{"formula": "a-Al0.7Sc0.3O1.29N0.14/AlGaAs2 interface", "xc": "ML-r2SCAN with hybrid band edges", "remark": "a learned potential made the glass; this method failed a lab check", "CBM of Al0.7Sc0.3O1.29N0.14 relative to AlGaAs2 [eV]": 1.5}
{"formula": "amorphous Sc0.8Er0.2O1.5 on monolayer MoS2", "xc": "ML-r2SCAN with hybrid band edges", "remark": "a learned potential made the glass; this method failed a lab check; 4f levels left out", "CBM of Sc0.8Er0.2O1.5 relative to MoS2 [eV]": 3.0}